Estimates from a network trained on simulations for materials that may not exist.

- LaOCl (space group P4/nmm): ML-r2SCAN meta-GGA lattice contribution to the thermal conductivity at 300 K (directional average, single isotope per element, r2SCAN + BTE) 5.5 W m-1 K-1
- orthorhombic Li4Cd6Ge3O16 (space group Cmce), absolute temperature 300 K: ML-r2SCAN meta-GGA lattice thermal conductivity κ_l in the absence of isotopic disorder 1.80 W m-1 K-1
- tetragonal Na2ZnSnO4 (space group I-4), absolute temperature 300 K: ML-r2SCAN meta-GGA lattice thermal conductivity κ_l in the absence of isotopic disorder 6.5 W m-1 K-1
- orthorhombic YMgSe2 (space group P2_12_12_1), absolute temperature 300 K: ML-r2SCAN meta-GGA lattice thermal conductivity κ_l in the absence of isotopic disorder 2.01 W m-1 K-1
- monoclinic Tl3PaGe2Te6 (space group C2/m): ML-r2SCAN+rVV10 lattice contribution to the thermal conductivity at 300 K (directional average, single isotope per element, r2SCAN + BTE) 0.58 W m-1 K-1
- hexagonal BaNa7Zn7H23 (space group P6_3/mmc), temperature: 300: ML-r2SCAN meta-GGA lattice contribution to the thermal conductivity at 300 K (directional average, single isotope per element, r2SCAN + BTE) 1.25 W m-1 K-1
- tetragonal Ga2AlSb3 (space group I-4m2): ML-r2SCAN+rVV10 lattice contribution to the thermal conductivity at 300 K (directional average, single isotope per element, r2SCAN + BTE) 36 W m-1 K-1
- trigonal Mg11CdO12 (space group P-3m1), temperature: 300: ML-r2SCAN meta-GGA lattice contribution to the thermal conductivity at 300 K (directional average, single isotope per element, r2SCAN + BTE) 17.5 W m-1 K-1
- rhombohedral Cs2ThSnTe4 (space group R3m), temperature: 300: ML-r2SCAN+rVV10 lattice contribution to the thermal conductivity at 300 K (directional average, single isotope per element, r2SCAN + BTE) 0.69 W m-1 K-1
- triclinic RuSi4P4 (space group P1): ML-r2SCAN meta-GGA lattice contribution to the thermal conductivity at 300 K (directional average, single isotope per element, r2SCAN + BTE) 42 W m-1 K-1
- tetragonal Cs2Na2PdBC4 (space group P4_12_12), temperature: 300: ML-r2SCAN meta-GGA lattice contribution to the thermal conductivity at 300 K (directional average, single isotope per element, r2SCAN + BTE) 1.77 W m-1 K-1
- Ga2SbSe4 (space group P4/nnc): ML-r2SCAN+rVV10 lattice contribution to the thermal conductivity at 300 K (directional average, single isotope per element, r2SCAN + BTE) 2.72 W m-1 K-1
- orthorhombic IrSbS3 (space group Pnma), absolute temperature 300 K: ML-r2SCAN meta-GGA lattice thermal conductivity κ_l in the absence of isotopic disorder 4.2 W m-1 K-1
- NaP3 (space group C2221): ML-r2SCAN+rVV10 lattice contribution to the thermal conductivity at 300 K (directional average, single isotope per element, r2SCAN + BTE) 0.70 W m-1 K-1
- CsTlTe (space group C2/m), at 300 K: ML-r2SCAN+rVV10 lattice thermal conductivity κ_l in the absence of isotopic disorder 0.51 W m-1 K-1
- orthorhombic K3PtO2 (space group Pnnm): ML-r2SCAN meta-GGA lattice contribution to the thermal conductivity at 300 K (directional average, single isotope per element, r2SCAN + BTE) 1.25 W m-1 K-1
- orthorhombic K2Ag2HfS4 (space group C222): ML-r2SCAN+rVV10 lattice contribution to the thermal conductivity at 300 K (directional average, single isotope per element, r2SCAN + BTE) 0.60 W m-1 K-1
- monoclinic Mg4FeSn4Sb2P9 (space group C2): ML-r2SCAN meta-GGA lattice contribution to the thermal conductivity at 300 K (directional average, single isotope per element, r2SCAN + BTE) 7.2 W m-1 K-1
- monoclinic Cu2CdSiSe2S2 (space group C2): ML-r2SCAN meta-GGA lattice contribution to the thermal conductivity at 300 K (directional average, single isotope per element, r2SCAN + BTE) 3.5 W m-1 K-1
- Al2AsN3 (space group Imm2), temperature: 300: ML-r2SCAN meta-GGA lattice contribution to the thermal conductivity at 300 K (directional average, single isotope per element, r2SCAN + BTE) 73 W m-1 K-1
- tetragonal AgZn2GaTe4 (space group I-42m): ML-r2SCAN+rVV10 lattice contribution to the thermal conductivity at 300 K (directional average, single isotope per element, r2SCAN + BTE) 4.4 W m-1 K-1
- Dy3Mg2GaS8 (space group Cmc21), at 300 K: ML-r2SCAN meta-GGA lattice thermal conductivity κ_l in the absence of isotopic disorder 2.44 W m-1 K-1
- Dy2MgS4 (space group I-42d): ML-r2SCAN+rVV10 lattice contribution to the thermal conductivity at 300 K (directional average, single isotope per element, r2SCAN + BTE) 1.60 W m-1 K-1
- tetragonal Na2MgSiTe4 (space group I-4), temperature: 300: ML-r2SCAN meta-GGA lattice contribution to the thermal conductivity at 300 K (directional average, single isotope per element, r2SCAN + BTE) 0.52 W m-1 K-1